Estimated by a model fitted to DFT

surrogate HSE06 hybrid DFT run on baddeleyite-type HfO₂, Se–vacancy defect pair (SeO–VHf) finished: binding energy for neutral pair from neutral constituents (energy released on pairing) = 5.86 eV
estimated HSE06 hybrid DFT run on ZrHfO₄ in Pc, As–Zn defect pair (AsO–ZnHf), compositionally ordered alloy finished: binding energy for As_O′ + Zn_Hf′′ -> (As_O–Zn_Hf)′′′ (energy released on pairing) = 0.33 eV
ML-HSE06 hybrid DFT run on m-ZrO₂, vacancy–Li defect pair (V_Zr–Liᵢ) finished: binding energy for n-type limit, E_F = E_c (energy released on pairing) = 2.89 eV
estimated HSE06 hybrid DFT run on GaN, Fe–Hf defect pair (FeGa–HfGa) finished: binding energy for Fe_Ga× + Hf_Ga• -> (Fe_Ga–Hf_Ga)• (energy released on pairing) = 0.09 eV